A machine-learned model estimated all of the following values to approximate the stated functional; they are not calculations or measurements. Some random noise has been added.

In the ML-predicted HSE06 description of the Hf_i-As_Si complex in Si, the binding energy (neutral pair from neutral constituents, positive = bound) is 0.7 eV.
Result for the Zn(Si)–Mo(i) complex in Si, ML-predicted HSE06 level, binding energy E_b (positive = bound) for neutral pair from neutral constituents: 2.36 eV.
The ML-predicted HSE06 number for the capture energy (drop in energy on adding one neutral interstitial to the neutral cluster) of an interstitial silver atom attached to the vacancy-dopant cluster InV in α-Ge is about 2.6 eV.
The table lists the ML-predicted HSE06 association energy for neutral pair from neutral constituents (positive = bound) for the yttrium-nitrogen pair (Y_Ge–Nᵢ) in diamond-cubic Ge (#227) as about 2.49 eV.
According to ML-predicted HSE06, the interstitial detachment energy (cost of moving the added interstitial far from the cluster, all species neutral) for diamond cubic Si containing iron at an interstitial site attached to the dopant-decorated vacancy N4V equals 0.6 eV.
Property: Eb for neutral defects (energy released on pairing); system: B on Si's site next to interstitial S in zinc-blende SiGe (F-43m, an ordered alloy); ML-predicted HSE06 value: 0.93 eV.
We report the ML-predicted HSE06 binding energy E_b (neutral pair from neutral constituents, positive means attraction) for the (Fe_Ge–Mn_Si) defect complex in zinc-blende Si0.5Ge0.5 (F-43m, #216, an ordered alloy) as 1.60 eV.
The ML-predicted HSE06 data give the pairing energy for neutral pair from neutral constituents (energy released on pairing) for a nearest-neighbor Sn(Si)–Alᵢ pair in diamond cubic Si as about 0.2 eV.
For a vacancy decorated with two Bi and two Al on adjacent substitutional sites in diamond cubic Si (Fd-3m) (remark: all defects neutral), the ML-predicted HSE06 total vacancy-dopant binding energy is 5.9 eV.
